compound & symmetry & functional & highest plasma frequency [eV] \\
\hline
Ag1 Al6 Y1 & R3m, rhombohedral & ML-r²SCAN & 4.6 \\
Sc5 Zr1 & Amm2, orthorhombic & ML-r²SCAN & 2.8 \\
Ag4 Ba11 In9 & Cmmm, orthorhombic & ML-r²SCAN & 3.3 \\
Li4Al3As & Pmm2 & ML-r²SCAN & 4.5 \\
Sc2AgSi & P21/m & ML-r²SCAN & 3.2 \\
Li1 Pd72 Si23 & P1, triclinic & ML-r²SCAN & 3.0 \\
Y3Zn3Ga8 & Immm & ML-r²SCAN & 4.5 \\
Ti6MoIn2 & P-62m & ML-r²SCAN & 1.9 \\
Sr3ZnNi & Cmcm & ML-r²SCAN & 3.0 \\
Ni2 S5 Sn1 Y1 & Cmc2$_1$, orthorhombic & ML-r²SCAN+rVV10 & 2.0 \\
Mg3Ru2Ag & P4/mmm & ML-r²SCAN & 5.6 \\
Al5 Ca4 Cu2 Ge1 La1 & I4mm, tetragonal & ML-r²SCAN & 3.4 \\
Al1 Cu3 Sn4 Sr2 & P-4m2, tetragonal & ML-r²SCAN & 5.2 \\
Ga1 Ir2 Mg4 Si1 & P-6m2, hexagonal & ML-r²SCAN & 5.9 \\
As1 Cu11 & P-3m1, trigonal & ML-r²SCAN & 6.0 \\
Ga1 Ru2 Sn4 Zn1 & P1, triclinic & ML-r²SCAN & 2.9 \\
Ga4 Pd3 Pt1 Sr2 & P-4m2, tetragonal & ML-r²SCAN & 5.3 \\
Ge12 Mg18 Rh1 Sb2 Sr2 & P4$_2$/mmc, tetragonal & ML-r²SCAN & 3.1 \\
Ba12YTaCu3Pt3 & I-4m2 & ML-r²SCAN & 1.5 \\
B1 C3 Y3 & Cmcm, orthorhombic & ML-r²SCAN & 1.6 \\
B10 Rh42 Ru1 Ti15 & P4/mmm, tetragonal & ML-r²SCAN & 3.5 \\
CoNiPt2 & Pmmm & ML-r²SCAN & 7.1 \\
C1 Cu2 Fe1 Zn1 & P4/mmm, tetragonal & ML-r²SCAN & 3.2 \\
Co2 Ni3 Pd7 Rh3 Si4 & C2/m, monoclinic & ML-r²SCAN & 3.6 \\
Ag2 Ge2 Sr3 & C2/m, monoclinic & ML-r²SCAN & 3.3 \\
Sb2 Sn1 Ti8 & C2/m, monoclinic & ML-r²SCAN & 1.5 \\
Ba2 In1 S5 Sn1 & Cmc2$_1$, orthorhombic & ML-r²SCAN+rVV10 & 2.7 \\
Ga1 Mn3 Ti4 & I4/mmm, tetragonal & ML-r²SCAN & 3.2 \\
Ca1 S4 Y3 & Pmmm, orthorhombic & ML-r²SCAN & 5.5 \\
Fe2 Ge1 Pd8 & C2/m, monoclinic & ML-r²SCAN & 4.2 \\
As2 Fe1 Mg5 Sn4 & P4/nmm, tetragonal & ML-r²SCAN & 5.5 \\
Ba12Ca4HfAu3 & P4mm & ML-r²SCAN+rVV10 & 1.5 \\